Machine-learning estimates, not calculations

{"formula": "SmRh(111) (Pm-3m)/Co(0001) (P63/mmc) stack", "xc": "ML-estimated r²SCAN+rVV10", "ideal work of separation (W_sep) [J m-2]": 3.3}
{"formula": "ThGe(100) (Fm-3m)/BaO(100) (Fm-3m) stack", "xc": "ML-estimated r²SCAN+rVV10", "remark": "this method failed a lab check: work of separation", "ideal work of separation (W_sep) [J m-2]": 1.1}
{"formula": "Ta2Ni(110) (I4/mcm)/CaPdF6(01-12) (R-3) stack", "xc": "ML-estimated r²SCAN+rVV10", "remark": "this method failed a lab check: work of separation", "ideal work of separation (W_sep) [J m-2]": 6.3}
{"formula": "LaH2(110) (Fm-3m)/Pt(110) (Fm-3m) stack", "xc": "ML-estimated r²SCAN+rVV10", "ideal work of separation (W_sep) [J m-2]": 4}
{"formula": "Au(111) in contact with BeO(10−10)", "xc": "ML-estimated r²SCAN+rVV10", "remark": "this method failed a lab check: a work of adhesion's change between two substrates", "separation work [J m-2]": 0.6}
{"formula": "Ta2Ni(110) (I4/mcm)/Co(0001) (P63/mmc) stack", "xc": "ML-estimated r²SCAN+rVV10", "ideal work of separation (W_sep) [J m-2]": 5.1}
{"formula": "Co2FeGa(111) (Fm-3m)/Pd(111) (Fm-3m) stack", "xc": "ML-estimated r²SCAN+rVV10", "ideal work of separation (W_sep) [J m-2]": 4.2}
{"formula": "P4/mmm FePt(101) on I4/mmm Sr2TiO4(001)", "xc": "ML-estimated r²SCAN+rVV10", "remark": "this method failed a lab check: work of separation", "ideal work of separation (W_sep) [J m-2]": 0.8}
{"formula": "Pd(111) in contact with Al-terminated Nb2AlC(0001)", "xc": "ML-estimated r²SCAN+rVV10", "remark": "this method has passed no lab check, and failed one on pairs that react", "separation work [J m-2]": 4.9}
{"formula": "P63/mmc Be(0001) on Pnma ZrPtGe(001)", "xc": "ML-estimated r²SCAN+rVV10", "ideal work of separation (W_sep) [J m-2]": 3.3}
{"formula": "CoSi2(110) (Fm-3m)/YZn(110) (Pm-3m) stack", "xc": "ML-estimated r²SCAN+rVV10", "ideal work of separation (W_sep) [J m-2]": 3}
{"formula": "Zr(0001) on PbO(001) (litharge structure)", "xc": "ML-estimated r²SCAN+rVV10", "remark": "this method failed a lab check: a work of adhesion's change between two substrates", "separation work [J m-2]": 0.9}